These calculated values have been blurred a little, so none is exact

When the O vacancy in rutile TiO2 is calculated with approximate HSE06 (remark: sensitive to the host's soft mode), the +2/+1 charge-state transition energy above the VBM is 2.89 eV.

We ran approximate HSE06 on substitutional Si on the Hf sublattice paired with Si at a Hf site in Hf0.5Zr0.5O2 in hafnia's polar orthorhombic form, with Hf and Zr in alternate (001) planes (remark: some electrons of Si_Hf–Si_Hf(-2) may be the host's own) and found that its binding energy (attraction positive) for Si_Hf(-1) + Si_Hf(-1) → Si_Hf–Si_Hf(-2) is 1.08 eV.

When the Cd_In-P_In pair in zinc-blende InP in F-43m is calculated with approximate HSE06, the binding energy of the pair in charge state -1 is 0.08 eV.

We ran approximate HSE06 on the silicon vacancy paired with an extra, interstitial hydrogen atom in α-quartz SiO2 (remark: v_Si–H_i(-1) may not be converged) and found that its -1/-2 charge-state transition energy above the VBM is 4.73 eV.

We ran approximate HSE06 on migration of interstitial lithium in BN in P63/mmc (hexagonal, charge +1) and found that its migration barrier (within the (0 0 1) plane) is 0.4 eV.

When Cl substituting for O in the first coordination shell of one La atom in place of a host Zr atom in monoclinic ZrO2 in P21/c is calculated with approximate HSE06, the ε(0/-1) − E_V is 4.28 eV.

When the As_Si-S_C complex in 4H-SiC is calculated with approximate HSE06, the stabilization energy of the pair in As_Si(+1) + S_C(+2) → As_Si–S_C(+3) is -1.01 eV.

We ran approximate HSE06 on the Y_Hf-Zr_Hf pair in monoclinic HfO2 (remark: the host may rearrange around Y_Hf(+1)) and found that its association energy for Y_Hf(+1) + Zr_Hf(0) → Y_Hf–Zr_Hf(+1) is -0.26 eV.

When a complex of one Y atom in place of a host Hf atom and a single Ti atom replacing Hf at nearest-neighbour separation in HfSiO4 in I41/amd is calculated with approximate HSE06, the binding energy (positive if they attract) (Ti_Hf(+1) + Y_Hf(0) → Ti_Hf–Y_Hf(+1)) is 0.45 eV.

We ran approximate HSE06 on Hf at a site normally held by Al adjacent to one Ti atom in place of a host Al atom in wurtzite AlN and found that its binding energy at E_F = the conduction band's bottom is 0.74 eV.

We ran approximate HSE06 on Fe replacing a Ga atom next to Si replacing a Ga atom in wurtzite GaN and found that its +1/0 level relative to the VBM is 2.52 eV.

When a vacant Sc site beside N at an O site in cubic Sc2O3 in Ia-3 is calculated with approximate HSE06, the +4/+2 charge-state transition energy above the VBM is 0.84 eV.

When substitutional Li on the Ga site paired with the Be-on-Ga substitution at nearest-neighbour distance in β-Ga2O3 is calculated with approximate HSE06, the complex binding energy with E_F at mid-gap is -0.5 eV.

We ran approximate HSE06 on C on O's site next to Mo on In's site in bixbyite In2O3 in Ia-3 (remark: a level of C_O–Mo_In may be missing) and found that its binding energy for all-neutral constituents is 2.1 eV.

When a single Si atom replacing C as a nearest neighbour of Be substituting for C in cubic diamond (C) is calculated with approximate HSE06, the binding energy of the pair in charge state 0 is 2.78 eV.

We ran approximate HSE06 on the first-neighbour pair formed by the S_As substitutional defect and Si substituting for In in CuAu-I ordered InGaAs2 in P-4m2 (an ordered alloy) and found that its charge-conserving binding energy for S_As(+1) + Si_In(+1) → S_As–Si_In(+2) is -0.64 eV.

When the Cl_S-V_Zn complex in zinc-blende ZnS is calculated with approximate HSE06 (remark: the host may rearrange around Cl_S–v_Zn(+1)), the binding energy of the +1 complex is 0.51 eV.

We ran approximate HSE06 on a single Ge vacancy as a nearest neighbour of one H atom in an interstitial position in zinc-blende SiGe in F-43m (an ordered alloy) (remark: v_Ge–H_i(+1) can rearrange into a lower defect; v_Ge–H_i(0) can rearrange into a lower defect; at or just beyond a band edge in HSE06) and found that its transition level above valence band (+1/0) is -0.15 eV.

When one Zn atom in place of a host Al atom and the F_O substitutional defect on neighbouring sites in α-Al2O3 is calculated with approximate HSE06, the transition level above valence band (+1/0) is 0.26 eV.

We ran approximate HSE06 on a carbon atom occupying a germanium site beside substitutional carbon on the germanium sublattice in diamond-cubic Ge and found that its transition level below conduction band (-2/-3) is -0.2 eV.

When Co_Cu + V_Cu complex in Cu (fcc) is calculated with approximate r2SCAN, the migration barrier (in all three dimensions) is 0.85 eV.

When a complex of a beryllium atom occupying a gallium site and silicon at an antimony site in zinc-blende GaSb in F-43m is calculated with approximate HSE06, the binding energy for Be_Ga(-1) + Si_Sb(-1) → Be_Ga–Si_Sb(-2) is -0.09 eV.

We ran approximate r2SCAN on the -1 state of mobile interstitial F in Si2N2O in Cmc21 (orthorhombic) and found that its migration enthalpy (along [0 0 1]) is 1.42 eV.

We ran approximate HSE06 on the 1NN complex of interstitial H with Cl on the S sublattice in 2H-WS2 in P63/mmc and found that its position of the 0/-1 level above the VBM is 1.5 eV.